These calculated values have been blurred a little, so none is exact

compound  space group  system  method  remark  result
monoclinic HfO2  P21/c  nearest-neighbour configuration of the W-on-Hf substitution and the Sn_Hf substitutional defect  approximate HSE06  some electrons of W_Hf(-3) may be the host's own  binding energy (positive if they attract) (Fermi level at the conduction band's bottom) -0.61 eV
4H-SiC  -  complex of phosphorus at a silicon site and the carbon vacancy  approximate HSE06  -  binding energy of the pair in charge state -1 2.12 eV
wurtzite GaN  -  Li_Ga-H_i complex  approximate HSE06  -  binding energy of the neutral pair 5.37 eV
HfZrO4  Pc  Al on Zr's site next to La on Hf's site, an ordered alloy  approximate HSE06  the host may rearrange around Al_Zr–La_Hf(0)  binding energy of the neutral pair 1.01 eV